| Crystal | Space group | System | Method | Ionization potential [eV] |
|---|---|---|---|---|
| yttrium orthoaluminate(100) surface | No. 15 | from the bulk band edges | ML-DFT-HSE06 | 7.52 |
| ZnSb3O8 | Iba2 | (010) surface, from the bulk band edges | ML-r2SCAN+U | 6.74 |